Estimated by a model fitted to DFT

1. monoclinic Ni3Sn4 (20-1) on fcc Au (111): estimated r²SCAN+rVV10 interface separation energy 2.08 J/m2
2. orthorhombic HfSi (001) on CsCl-type NdCd (100): estimated r²SCAN+rVV10 interface separation energy 2.46 J/m2
3. cubic LuRh2 (110) on rhombohedral ZnTiO3 (10-14): estimated r²SCAN+rVV10 (remark: this method failed a lab check: work of separation) interface separation energy 2.63 J/m2
4. rhombohedral MoB2 (10-14) on tetragonal Nb3Si2 (100): estimated r²SCAN+rVV10 interface separation energy 3.72 J/m2
5. trigonal Ni2In3 (10-10) on hexagonal CdS (10-10): estimated r²SCAN+rVV10 (remark: this method failed a lab check: work of separation) interface separation energy 1.12 J/m2
6. bcc W (110) on C15 LuIr2 (100): estimated r²SCAN+rVV10 interface separation energy 4.93 J/m2
7. oP10-CrB4 (101) on pyrochlore La2Sn2O7 (100): estimated r²SCAN+rVV10 (remark: this method failed a lab check: work of separation) interface separation energy 1.68 J/m2
8. Immm Sr2PdO3(001) on P-1 Bi4O7(010): estimated r²SCAN+rVV10 interface separation energy 0.57 J/m2
9. cubic MgAu (100) on orthorhombic PdGe (111): estimated r²SCAN+rVV10 interface separation energy 2.39 J/m2
10. Pnma Fe3C(110) on I4/mmm Pr2O2Te(101): estimated r²SCAN+rVV10 (remark: this method failed a lab check: work of separation) interface separation energy 1.43 J/m2
11. hexagonal Re (10-10) on monoclinic TaSb2 (001): estimated r²SCAN+rVV10 interface separation energy 4 J/m2
12. Pm-3m Pd3Sn(110) on I41/amd WB(001): estimated r²SCAN+rVV10 interface separation energy 3.62 J/m2
13. P4/mmm CuAu(110) on R32 Ni3Se2(10-11): estimated r²SCAN+rVV10 interface separation energy 1.61 J/m2
14. monoclinic NbAs2 (001) on cubic SiC2N4 (110): estimated r²SCAN+rVV10 (remark: this method failed a lab check: work of separation) interface separation energy 0.88 J/m2
15. Pnma ZrPtGe(101) on Fm-3m PaAs(100): estimated r²SCAN+rVV10 interface separation energy 2.13 J/m2
16. tetragonal Ir3Si (001) on triclinic HfZrO4 (001) [baddeleyite (001)]: estimated r²SCAN+rVV10 (remark: this method failed a lab check: work of separation) interface separation energy 1.87 J/m2
17. orthorhombic Fe3C (010) on tetragonal ZnF2 (100): estimated r²SCAN+rVV10 (remark: this method failed a lab check: work of separation) interface separation energy 1.74 J/m2
18. Na(110) on BeAl2O4(101) (olivine structure): estimated r²SCAN+rVV10 (remark: this method failed a lab check: a work of adhesion's change between two substrates) work of interfacial separation per unit area 0.92 J/m2
19. cubic Ca (111) on C15 HfMo2 (110): estimated r²SCAN+rVV10 interface separation energy 2.23 J/m2
20. trigonal MgBr2 (0001) on cubic MgSe (100): estimated r²SCAN+rVV10 interface separation energy 0.19 J/m2
21. cubic PbS (110) on PbFCl-type BaHCl (001): estimated r²SCAN+rVV10 interface separation energy 0.28 J/m2
22. Cmcm TiSi2(001) on Pbam Ti9Se2(010): estimated r²SCAN+rVV10 interface separation energy 2.7 J/m2
23. orthorhombic SrZrO3 (010) on orthorhombic Pb2OClF (010): estimated r²SCAN+rVV10 interface separation energy 0.53 J/m2
24. bcc Li (100) on cubic LaSn3 (100): estimated r²SCAN+rVV10 interface separation energy 1.89 J/m2
25. hexagonal NbN (10-10) on chalcopyrite MgGeP2 (101): estimated r²SCAN+rVV10 (remark: this method failed a lab check: work of separation) interface separation energy 1.18 J/m2
26. P63/mcm Ta5N6(0001) on Fd-3m ZrMo2(111): estimated r²SCAN+rVV10 interface separation energy 4.8 J/m2
27. In (101) on top of bismite-type Bi2O3 (−101): estimated r²SCAN+rVV10 (remark: this method failed a lab check: a work of adhesion's change between two substrates) work of interfacial separation per unit area 0.63 J/m2
28. Im-3m Cs(100) on Pbcn Rh2S3(100): estimated r²SCAN+rVV10 (remark: this method failed a lab check: work of separation) interface separation energy 1.42 J/m2
29. hexagonal NbSi2 (0001) on cubic TlBr (110): estimated r²SCAN+rVV10 (remark: this method failed a lab check: work of separation) interface separation energy 0.95 J/m2
30. Fm-3m DyH2(111) on P42/mnm CoF2(100): estimated r²SCAN+rVV10 (remark: this method failed a lab check: work of separation) interface separation energy 2.06 J/m2
31. P63/mmc Tb(0001) on Fm-3m Na2Se(110): estimated r²SCAN+rVV10 (remark: this method failed a lab check: work of separation) interface separation energy 0.91 J/m2
32. hexagonal Nb2AlC (0001) on rhombohedral Zr3O (10-11): estimated r²SCAN+rVV10 interface separation energy 3.4 J/m2